Neural-network predictions for materials that may not exist (not first-principles results).

When amorphous S43Se34Ge23 is calculated with ML-r2SCAN+D3 (remark: a learned potential made the glass), the formation energy E_f is -0.14 eV per atom.
We ran an ML model of a dielectric-dependent hybrid+SOC on PbTiO3/KNbO3 on a (001) GdScO3 substrate (remark: this method failed a lab check) and found that its conduction band step from PbTiO3 to KNbO3 is -0.48 eV.
We ran ML-r2SCAN with HSE06 band edges on Mn replacing Cu in CuNbS3 (copper niobium sulfide) [Pnma] (Δμ at the growth limit of lowest defect ΔHf) (remark: further charges may be stable) and found that its defect formation energy E^f for a mid-gap Fermi level is 0.28 eV.
When Sr4Be2Al6O27B8 [R32] is calculated with ML-r²SCAN, the optical dielectric constant is 2.38.
When Ca2HfO4 (calcium hafnium oxide) [Pbca] is calculated with ML-HSE06, the estimated electronic band gap is 5.97 eV.
When amorphous Si85La15 oxide is calculated with ML-r²SCAN (remark: a learned potential made the glass), the formation energy E_f is -3.03 eV per atom.
We ran ML-r²SCAN on Cs2TeO3 [P-3m1] and found that its shear elastic modulus is 8.8 GPa.
When Cs2MgGeO4 [Pc] is calculated with ML-r²SCAN, the estimated electronic band gap is 4.43 eV.
When the (10-10) surface plane of intermetallic La5Pd3 [P63/mcm] is calculated with ML-r²SCAN, the surface formation energy is 0.81 J/m^2.
We ran ML-r²SCAN on a neutral C vacancy in NiFe3C (nickel iron carbide) [Pm-3m] (C-rich growth conditions) and found that its ΔEf is -0.14 eV.
When CaTeO3 [P63/m] is calculated with ML-r²SCAN, the formation energy per atom is -2.08 eV per atom.
When Pd-doped W at 600 K is calculated with ML-r²SCAN, the free energy of grain boundary segregation is -1.51 eV.